Estimates, from a fitted model

# ML-estimated elastic constant C44 [GPa]; ML-estimated θ_D [kelvin]; ML-estimated energy of formation [eV/atom]
Al$_{0.09}$Sc$_{0.91}$N: 164 827 -2.08
SrNF: 26.5 336 -2.34
SiN$_3$: 62 741 -0.24
V$_{0.75}$Cr$_{0.25}$: 34.5 404 -0.04
AgCl$_{0.1}$Br$_{0.9}$: 7.1 146 -0.51
LiMgF$_3$: 56 634 -3.63
CuAg$_{10}$Pd$_5$: 60 259 -0.08